Task: estimate the ML-r2SCAN result for amorphous SiO2/HfO2 with an oxide layer of Ag, at 10.9×10¹⁴ cations/cm² (remark: a learned potential made the glass; this method failed a lab check; the HfO2 is largely crystalline).
Answer: ΔVt -0.945 V

Task: estimate the ML-r2SCAN result for a-SiO2/(Po,Li)Ox/a-HfO2 (Po:Li = 50:50 in the interlayer) (remark: a learned potential made the glass; this method failed a lab check; the HfO2 is largely crystalline).
Answer: ΔVt -1.030 V

Q: What does ML-r2SCAN give for a-SiO2/(P,Tl)Ox/a-HfO2 (P:Tl = 75:25 in the interlayer) (remark: a learned potential made the glass; this method failed a lab check; the HfO2 is largely crystalline)?
A: The ΔVt is -0.810 V.

Task: estimate the ML-r2SCAN result for a-SiO2/(Ti,Ga)Ox/a-HfO2 (Ti:Ga = 75:25 in the interlayer) (remark: a learned potential made the glass; this method failed a lab check; the HfO2 is largely crystalline).
Answer: ΔVt -0.010 V

Task: estimate the ML-r2SCAN result for a-SiO2/(Yb,Ho)Ox/a-HfO2 (Yb:Ho = 75:25 in the interlayer) (remark: a learned potential made the glass; this method failed a lab check; the HfO2 is largely crystalline).
Answer: ΔVt -0.289 V

Task: estimate the ML-r2SCAN result for a-SiO2/PoO_x/a-HfO2 (10.9×10¹⁴ Po atoms/cm² in the interlayer) (remark: a learned potential made the glass; this method failed a lab check; the HfO2 is largely crystalline).
Answer: ΔVt -0.844 V

Task: estimate the ML-r2SCAN result for amorphous SiO2/HfO2 with a mixed-oxide dipole layer (50% P, 50% Li, 3.6×10¹⁴ cations/cm²) (remark: a learned potential made the glass; this method failed a lab check; the HfO2 is largely crystalline).
Answer: ΔVt -0.745 V

Q: What does ML-r2SCAN give for a-SiO2/(Al,Ta)Ox/a-HfO2 (Al:Ta = 50:50 in the interlayer) (remark: a learned potential made the glass; this method failed a lab check; the HfO2 is largely crystalline)?
A: The ΔVt is 0.065 V.